| formula | method | remark | estimated Tauc gap [eV] |
|---|---|---|---|
| amorphous HfYSrO<sub>x</sub> (Hf:Y:Sr = 58:36:6) | ML-r2SCAN with HSE06's shift | a learned potential made the glass; this method failed a lab check | 5.50 |
| amorphous Hf-Al-Si-Zr-O-N (cation ratio Hf:Al:Si:Zr = 55:19:18:8, N/(N+O) = 0.19) | ML-r2SCAN with HSE06's shift | a learned potential made the glass; this method failed a lab check | 4.24 |
| amorphous Bi-Ta-O-N (cation ratio Bi:Ta = 77:23, N/(N+O) = 0.23) | ML-r2SCAN with HSE06's shift | a learned potential made the glass; this method failed a lab check | 2.79 |
| amorphous Ga56Zr44 oxide | ML-r2SCAN with HSE06's shift | a learned potential made the glass; this method failed a lab check | 4.84 |
| amorphous Si49B36Ca15 oxide | ML-r2SCAN with HSE06's shift | a learned potential made the glass; this method failed a lab check | 7.16 |
| amorphous Ta71Sr29 oxide | ML-r2SCAN with HSE06's shift | a learned potential made the glass; this method failed a lab check | 4.87 |
| amorphous Si-Zr-Mg-O-N (cation ratio Si:Zr:Mg = 66:19:15, N/(N+O) = 0.5) | ML-r2SCAN with HSE06's shift | a learned potential made the glass; this method failed a lab check | 3.81 |
| amorphous P–Te–S (21 at.% P, 74 at.% Te and 5 at.% S) | ML-r2SCAN with HSE06's shift | a learned potential made the glass; this method failed a lab check | 0.56 |
| amorphous BLaBaO<sub>x</sub> (B:La:Ba = 62:26:12) | ML-r2SCAN with HSE06's shift | a learned potential made the glass; this method failed a lab check | 6.35 |
| amorphous ZnBO<sub>x</sub> (Zn:B = 52:48) | ML-r2SCAN with HSE06's shift | a learned potential made the glass; this method failed a lab check | 4.18 |
| amorphous SnInMgTaO<sub>x</sub> (Sn:In:Mg:Ta = 66:25:6:3) | ML-r2SCAN with HSE06's shift | a learned potential made the glass; this method failed a lab check | 2.38 |
| amorphous CaNaO<sub>x</sub> (Ca:Na = 57:43) | ML-r2SCAN with HSE06's shift | a learned potential made the glass; this method failed a lab check | 3.71 |
| amorphous TeSiCaO<sub>x</sub> (Te:Si:Ca = 55:41:4) | ML-r2SCAN with HSE06's shift | a learned potential made the glass; this method failed a lab check | 3.77 |
| amorphous Mg–In–Se (29 at.% Mg, 18 at.% In and 53 at.% Se) | ML-r2SCAN with HSE06's shift | a learned potential made the glass; this method failed a lab check | 1.91 |
| amorphous Si72Ti28 oxynitride with 35% N | ML-r2SCAN with HSE06's shift | a learned potential made the glass; this method failed a lab check | 3.58 |
| amorphous Si–As–Te (6 at.% Si, 16 at.% As and 78 at.% Te) | ML-r2SCAN with HSE06's shift | a learned potential made the glass; this method failed a lab check | 0.66 |
| amorphous HfSiYLaO<sub>x</sub> (Hf:Si:Y:La = 60:26:9:5) | ML-r2SCAN with HSE06's shift | a learned potential made the glass; this method failed a lab check | 5.77 |
| amorphous Mo83Nb17 oxide | ML-r2SCAN with HSE06's shift | a learned potential made the glass; this method failed a lab check | 3.90 |
| amorphous Si93Ge7 oxide | ML-r2SCAN with HSE06's shift | a learned potential made the glass; this method failed a lab check | 6.80 |
| amorphous Sn31Bi30Al25Ti14 oxide | ML-r2SCAN with HSE06's shift | a learned potential made the glass; this method failed a lab check | 3.65 |
| amorphous Zr–Ge–Si (39 at.% Zr, 45 at.% Ge and 16 at.% Si) | ML-r2SCAN with HSE06's shift | a learned potential made the glass; this method failed a lab check | 2.26 |
| amorphous Al–As–Sb (30 at.% Al, 43 at.% As and 27 at.% Sb) | ML-r2SCAN with HSE06's shift | a learned potential made the glass; this method failed a lab check | 1.17 |
| amorphous TiAlSiO<sub>x</sub> (Ti:Al:Si = 45:31:24) | ML-r2SCAN with HSE06's shift | a learned potential made the glass; this method failed a lab check | 4.31 |
| amorphous La56Al44 oxynitride with 40% N | ML-r2SCAN with HSE06's shift | a learned potential made the glass; this method failed a lab check | 3.38 |
| amorphous Sn–In–As–Se (23 at.% Sn, 16 at.% In, 11 at.% As and 50 at.% Se) | ML-r2SCAN with HSE06's shift | a learned potential made the glass; this method failed a lab check | 0.88 |
| amorphous Fe55Ta45 oxide | ML-r2SCAN with HSE06's shift | a learned potential made the glass; this method failed a lab check | 4.24 |
| amorphous SiInZrO<sub>x</sub> (Si:In:Zr = 71:16:13) | ML-r2SCAN with HSE06's shift | a learned potential made the glass; this method failed a lab check | 5.36 |
| amorphous N54Zr46 oxide | ML-r2SCAN with HSE06's shift | a learned potential made the glass; this method failed a lab check | 4.25 |
| amorphous Ge–Se–S (24 at.% Ge, 47 at.% Se and 29 at.% S) | ML-r2SCAN with HSE06's shift | a learned potential made the glass; this method failed a lab check | 1.95 |
| amorphous Si-Al-Hf-O-N (cation ratio Si:Al:Hf = 63:24:13, N/(N+O) = 0.25) | ML-r2SCAN with HSE06's shift | a learned potential made the glass; this method failed a lab check | 4.83 |
| amorphous Hf37Pb35Ta28 oxide | ML-r2SCAN with HSE06's shift | a learned potential made the glass; this method failed a lab check | 3.91 |
| amorphous aluminum silicon oxide (Si/(Al+Si) = 0.13) | ML-r2SCAN with HSE06's shift | a learned potential made the glass; this method failed a lab check | 5.72 |